ML-r2SCAN+rVV10 with HSE06 band edges predicts that orthorhombic Gd3NbO7(100) covered by orthorhombic MoO3(100) (remark: 4f levels left out) has a conduction offset (film less substrate) of -3.19 eV.